ML-r2SCAN predicts that hexagonal Nb2Cr2Si6Pd9Pt5 (No. 176) has an elastic stiffness C13 of 151 GPa. ML-r2SCAN predicts that cubic Zr6AgAu intermetallic (No. 200) has a longitudinal elastic wave velocity (vl) of 4.61 km/s. ML-r2SCAN shifted to the HSE06 gap predicts that orthorhombic ZrBeTl2S4 (zirconium beryllium thallium sulfide) (No. 36) has an optical birefringence at 589 nm of 0.195. ML-r2SCAN gives trigonal Sr3Li2Sm2Si3O13 (No. 147) a vibrational free energy at 200 K of 62.7 meV per atom. ML-r2SCAN + spin-orbit coupling gives tetragonal RbAgZnTe2 (rubidium silver zinc telluride) (No. 119) a conduction-band spin splitting of 0.1 meV. ML-r2SCAN gives orthorhombic Sc13CuPd5Au3 intermetallic (No. 62) an interband imaginary permittivity ε″ at 1.25 eV of 28.5. ML-r2SCAN+U gives monoclinic Sr5Mn2O9 (strontium manganese oxide) (No. 12) a max. atomic moment of 2.54 μ_B. ML-r2SCAN+U+rVV10 shifted to the HSE06 gap gives monoclinic GaO(SbO4) (No. 14) an Abbe value of 30.0. ML-r2SCAN predicts that rhombohedral MgSr6In8 intermetallic (No. 148) has a L* of 83.0. ML-r2SCAN gives KPa2ZrP4 (R-3m) an estimated band-gap energy (incl. SOC) of 0.00 eV. ML-r2SCAN+rVV10 with HSE06 band edges predicts that tetragonal AgAlS2(110) grown on trigonal Si3N4(10-10) has a conduction band step from Si3N4 to AgAlS2 of -2.41 eV. ML-HSE06 + spin-orbit coupling predicts that the MgS0.375Se0.625/GaSb heterojunction, strained to ZnTe (001) has an estimated bandgap of GaSb of 0.65 eV.